Properties predicted by machine learning for known or invented materials (not calculations):

SrLaNiO4 [I4mm, no. 107], neutral oxygen vacancy defect (v(O)), oxygen chemical potential at its upper limit by ML-r2SCAN meta-GGA => E_f 1.79 eV
Pu2Pt12P7 [P-6], neutral P vacancy, P-rich by ML-r2SCAN meta-GGA => E_f 0.97 eV
Ca3In11 [Immm, no. 71], neutral calcium vacancy defect (v(Ca)), calcium chemical potential at its upper limit by ML-r2SCAN meta-GGA => E_f 1.84 eV
Na4WO5 [C2/c], neutral W vacancy, W-rich by ML-r2SCAN meta-GGA => E_f 14.12 eV
Ca4Rh2O9 [P-3c1, no. 165], neutral calcium vacancy defect (v(Ca)), calcium chemical potential at its upper limit by ML-r2SCAN meta-GGA => E_f 7.60 eV
Na2ZnZrO4 [I-4m2, no. 119], neutral oxygen vacancy defect (v(O)), oxygen chemical potential at its upper limit by ML-r2SCAN meta-GGA => E_f 5.31 eV
ZnGaSiN3 [Cc, no. 9], neutral nitrogen vacancy defect (v(N)), nitrogen chemical potential at its upper limit by ML-r2SCAN meta-GGA => E_f 4.57 eV
Ta2Ca [I4/mmm, no. 139], neutral tantalum vacancy defect (v(Ta)), tantalum chemical potential at its upper limit by ML-r2SCAN meta-GGA => E_f 2.32 eV